Estimates, from a fitted model

# ML-estimated Debye temperature [K]; ML-estimated rigidity modulus [GPa]; ML-estimated bulk modulus B [GPa]
Mg5CoH6N8 520, 33.1, 54
Sc2Pd12P7 264, 44.1, 158
HoGe2Rh2 313, 63, 140
Nd2Ti2S7 (Fd-3m) 330, 38.8, 84
TaCoSi (Ima2) 470, 136, 233
SrSbPd 221, 25.9, 60
F2 157, 3.52, 4.01
Sr2IrSe4 198, 22.8, 59
MnRhMg3 342, 38.6, 71
CoLuS 311, 63, 122
Ti2GaC0.12N0.88 608, 111, 186
PrCu2Bi2Se2O4 233, 35.6, 64
GeTaNi 343, 81, 193
CaIn2Ni2 240, 28.5, 76
CeRhSb3 238, 43.3, 91
Ba0.45Sr0.55Bi3 122, 14.3, 39.3
Dy4PtPb 180, 29.1, 68
Sb2Rh3S2 (C2/m) 276, 47.6, 107
CaCoGe 318, 37.8, 49.2
YPtGa 235, 36.1, 117
BaSi3 337, 29.5, 44.8
Ce0.91Ru4Pt11.57Ca0.4 274, 89, 238
YRhSi 364, 67, 127
BaSi2Rh2 296, 51, 71
Ba5Sc2Si4 215, 18.9, 34.2
PtN4Ni 530, 144, 276
Nb0.4B2Mo0.6 779, 201, 289
Ga4S3 308, 28.4, 42.4
RbNiAs (P4/nmm) 185, 14.0, 31.1
DyZnSn 285, 45.2, 68
Nb4RhC5 592, 148, 285
V2Rh15S15 (Pm-3m) 336, 56, 150